{"formula": "monoclinic ordered K1.5Na0.5TcO4", "sg": "C2/m", "case": "absolute temperature 300 K", "xc": "ML-r²SCAN+U", "monoisotopic lattice thermal conductivity [W/mK]": 0.9}
{"formula": "orthorhombic ZnH4As2O8", "sg": "Fdd2", "case": "temperature: 300", "xc": "ML-r²SCAN+rVV10", "κ_L (avg., isotopically pure, 300 K, r2SCAN-BTE) [W/mK]": 1.5}
{"formula": "monoclinic ordered Mg0.4Cd0.6FeTe0.5Se1.5", "sg": "C2", "xc": "ML-r²SCAN", "κ_L (avg., isotopically pure, 300 K, r2SCAN-BTE) [W/mK]": 3.2}
{"formula": "rhombohedral mercury titanate", "sg": "R3c", "case": "absolute temperature 300 K", "xc": "ML-r²SCAN", "monoisotopic lattice thermal conductivity [W/mK]": 3.1}
{"formula": "antipovite (Cu5O2(PO4)2)", "case": "absolute temperature 300 K", "xc": "ML-r²SCAN", "monoisotopic lattice thermal conductivity [W/mK]": 2.2}
{"formula": "Ca2InO3F", "sg": "P4/nmm", "case": "at 300 K", "xc": "ML-r²SCAN", "monoisotopic lattice thermal conductivity [W/mK]": 3.0}
{"formula": "monoclinic ordered HgBeTe0.5S1.5", "sg": "C2", "xc": "ML-r²SCAN+rVV10", "κ_L (avg., isotopically pure, 300 K, r2SCAN-BTE) [W/mK]": 1.3}
{"formula": "orthorhombic Na2LiAlP2", "sg": "Cmce", "xc": "ML-r²SCAN", "κ_L (avg., isotopically pure, 300 K, r2SCAN-BTE) [W/mK]": 3}
{"formula": "tetragonal Ca2LaRbF8", "sg": "P4/mmm", "case": "temperature: 300", "xc": "ML-r²SCAN", "κ_L (avg., isotopically pure, 300 K, r2SCAN-BTE) [W/mK]": 3.2}
{"formula": "trigonal KGa3SnP4", "sg": "P3m1", "case": "temperature: 300", "xc": "ML-r²SCAN+rVV10", "κ_L (avg., isotopically pure, 300 K, r2SCAN-BTE) [W/mK]": 9}
{"formula": "HfZrN2IBr", "sg": "P-1", "xc": "ML-r²SCAN", "κ_L (avg., isotopically pure, 300 K, r2SCAN-BTE) [W/mK]": 5}
{"formula": "CaZnCl4", "sg": "I41cd", "case": "temperature: 300", "xc": "ML-r²SCAN", "κ_L (avg., isotopically pure, 300 K, r2SCAN-BTE) [W/mK]": 0.6}
{"formula": "BaSr2ZrSe4S", "sg": "Cmmm", "case": "at 300 K", "xc": "ML-r²SCAN", "monoisotopic lattice thermal conductivity [W/mK]": 1.4}
{"formula": "Lu2Te4O15", "sg": "P21/c", "xc": "ML-r²SCAN", "κ_L (avg., isotopically pure, 300 K, r2SCAN-BTE) [W/mK]": 6}
{"formula": "monoclinic BaRa3Al8SnS18", "sg": "C2/c", "case": "absolute temperature 300 K", "xc": "ML-r²SCAN+rVV10", "monoisotopic lattice thermal conductivity [W/mK]": 0.8}
{"formula": "rhombohedral BaSn7Pb2O19", "sg": "R-3", "case": "temperature: 300", "xc": "ML-r²SCAN", "κ_L (avg., isotopically pure, 300 K, r2SCAN-BTE) [W/mK]": 6}
{"formula": "YSbS3", "sg": "Pnma", "case": "temperature: 300", "xc": "ML-r²SCAN+rVV10", "κ_L (avg., isotopically pure, 300 K, r2SCAN-BTE) [W/mK]": 1.9}
{"formula": "monoclinic Li3Ce3SiSeS7", "sg": "Cm", "case": "absolute temperature 300 K", "xc": "ML-r²SCAN", "monoisotopic lattice thermal conductivity [W/mK]": 1.5}
{"formula": "monoclinic Rb2InB17Se19S", "sg": "P2_1", "case": "absolute temperature 300 K", "xc": "ML-r²SCAN", "monoisotopic lattice thermal conductivity [W/mK]": 1.0}
{"formula": "orthorhombic Al4In5P9", "sg": "Ccc2", "case": "absolute temperature 300 K", "xc": "ML-r²SCAN", "monoisotopic lattice thermal conductivity [W/mK]": 23}
{"formula": "TlCu3O2", "sg": "R-3m", "case": "at 300 K", "xc": "ML-r²SCAN+U", "monoisotopic lattice thermal conductivity [W/mK]": 1.3}
{"formula": "orthorhombic BaSi6N8", "sg": "Imm2", "xc": "ML-r²SCAN", "κ_L (avg., isotopically pure, 300 K, r2SCAN-BTE) [W/mK]": 24}
{"formula": "orthorhombic NaZnSnSb", "sg": "P2_12_12_1", "case": "temperature: 300", "xc": "ML-r²SCAN", "κ_L (avg., isotopically pure, 300 K, r2SCAN-BTE) [W/mK]": 1.2}
{"formula": "rhombohedral LiIn4P3TeS", "sg": "R3m", "case": "absolute temperature 300 K", "xc": "ML-r²SCAN+rVV10", "monoisotopic lattice thermal conductivity [W/mK]": 10}
{"formula": "In8As2Se9", "sg": "P3", "case": "temperature: 300", "xc": "ML-r²SCAN", "κ_L (avg., isotopically pure, 300 K, r2SCAN-BTE) [W/mK]": 1.8}
{"formula": "orthorhombic strontium indate", "sg": "Pnma", "case": "absolute temperature 300 K", "xc": "ML-r²SCAN", "monoisotopic lattice thermal conductivity [W/mK]": 7}
{"formula": "Mg3TiVN5", "sg": "P21", "case": "temperature: 300", "xc": "ML-r²SCAN", "κ_L (avg., isotopically pure, 300 K, r2SCAN-BTE) [W/mK]": 31}
{"formula": "orthorhombic Sr2CdAs2", "sg": "Cmc2_1", "case": "absolute temperature 300 K", "xc": "ML-r²SCAN+rVV10", "monoisotopic lattice thermal conductivity [W/mK]": 1.9}
{"formula": "AgGaS2", "sg": "P42/mbc", "case": "at 300 K", "xc": "ML-r²SCAN", "monoisotopic lattice thermal conductivity [W/mK]": 1.0}
{"formula": "trigonal SrZn2N2", "sg": "P-3m1", "xc": "ML-r²SCAN", "κ_L (avg., isotopically pure, 300 K, r2SCAN-BTE) [W/mK]": 9}
{"formula": "cubic Zn4P6N12S", "sg": "I-43m", "case": "absolute temperature 300 K", "xc": "ML-r²SCAN", "monoisotopic lattice thermal conductivity [W/mK]": 31}
{"formula": "tetragonal Li2CdSnTe4", "sg": "I-4", "case": "absolute temperature 300 K", "xc": "ML-r²SCAN", "monoisotopic lattice thermal conductivity [W/mK]": 2.9}